CuNb<sub>6</sub>Zn (P4/mmm) by ML-r2SCAN => L* value 83
SrCa<sub>4</sub>Al<sub>5</sub> (P4/mmm) by ML-r2SCAN => L* value 82
MgCo8AsPt15 (Pmmm) by ML-r2SCAN => L* value 84
In<sub>2</sub>AgGe<sub>2</sub> (P4/mbm) by ML-r2SCAN => L* value 89
La3Th8Sc21 (I4/mmm) by ML-r2SCAN => L* value 83
Ti8V12Ge3Mo13 (F-43m) by ML-r2SCAN => L* value 82
IrO<sub>2</sub>F (P-31m) by ML-r2SCAN => L* value 62
YNb3AlMo3 (C2/m) by ML-r2SCAN => L* value 81
Y<sub>4</sub>Bi<sub>3</sub>Sb (Pm-3m) by ML-r2SCAN+rVV10 => L* value 69
MgZrNb<sub>14</sub> (P2<sub>1</sub>/m) by ML-r2SCAN => L* value 81
ThAl2 (Cmmm) by ML-r2SCAN => L* value 83
Ag<sub>2</sub>PbSe<sub>3</sub> (Imm2) by ML-r2SCAN+rVV10 => L* value 58
Sc<sub>3</sub>AuGa<sub>5</sub> (P-62m) by ML-r2SCAN => L* value 79
Pd3InTe2 (I4/mmm) by ML-r2SCAN => L* value 81
SrRhGa<sub>5</sub> (P4/mmm) by ML-r2SCAN => L* value 85
La<sub>4</sub>P<sub>3</sub>F (R-3m) by ML-r2SCAN+rVV10 => L* value 58